1. TaC on BP(001): ML-r2SCAN with HSE06 band edges (remark: this method failed a lab check) ΦBn 1.02 eV
2. SiGe/amorphous Pr₀.₆Ti₀.₄O₁.₇ interface: ML-r2SCAN with hybrid band edges (remark: a learned potential made the glass; this method failed a lab check; 4f levels left out) conduction band offset (Pr₀.₆Ti₀.₄O₁.₇ relative to SiGe) 1.81 eV
3. amorphous alumina/largely disordered SrNb interface: ML-DFT (r2SCAN) (remark: a learned potential made the glass; this method failed a lab check) eWF 3.15 eV
4. cubic Co₂MnSn (110) on cubic boron nitride (110): ML-r2SCAN+rVV10 (remark: this method failed a lab check) work of interfacial separation 1.68 J m-2
5. Zn2(TeO3)Br2 (Pccn), Br migration by the vacancy mechanism, charge: -1, path: the easiest: ML-HSE06 on a learned potential's paths diffusion barrier 0.68 eV
6. bcc niobium, dilute Ca impurity: ML-DFT (r2SCAN) ΔH_sol (elemental solute reference) 2.32 eV
7. monoclinic lead sesquioxide (100) on hexagonal tantalum disilicide (101̄0): ML-r2SCAN+rVV10 (remark: this method failed a lab check) work of interfacial separation 2.81 J m-2
8. Al1 Hg2 Li1 Te4 (No. 121), mercury on the aluminum site, at the allowed chemical potentials that minimize its formation energy: ML-r2SCAN+rVV10 with HSE06 band edges (remark: further charges may be stable) ΔHf (EF = E_VBM + Eg/2) 0.36 eV
9. non-crystalline Si₀.₃₄Hf₀.₂₈Al₀.₂₂Y₀.₁₆O₀.₇₂N₀.₇₂: ML-r2SCAN+rVV10 (remark: a learned potential made the glass) density ρ 5.55 g/cc
10. C₁₆H₁₄O₄S (No. 2): ML-r2SCAN+rVV10 electron effective mass m* 7.9 m_0
11. Au1 Ce1 I1 Nd1 (No. 160): ML-r2SCAN+rVV10 (remark: 4f levels left out) predicted energy gap 0.00 eV
12. AlCrF6 (R-3): ML-r2SCAN+U predicted energy gap 4.00 eV
13. Bi1 O3 Y1 (No. 15), evaluated at temperature T = 300 K: ML-DFT (r2SCAN) isotopically pure lattice thermal conductivity 2.00 W/m-K
14. amorphous SiO₂/HfO₂ gate stack with 75% W–25% Ca oxide dipole layer: ML-DFT (r2SCAN) (remark: a learned potential made the glass; this method failed a lab check; the HfO2 is largely crystalline) threshold voltage shift -0.373 V
15. cubic cadmium selenide (110) on trigonal AgScSe₂ (101̄0): ML-r2SCAN+rVV10 with HSE06 band edges valence band offset (CdSe relative to AgScSe₂) -0.87 eV
16. amorphous SiO2/HfO2 with an oxide layer of 50% Dy and 50% In, at 3.6×10¹⁴ cations/cm²: ML-DFT (r2SCAN) (remark: a learned potential made the glass; this method failed a lab check; the HfO2 is largely crystalline) threshold voltage shift -0.249 V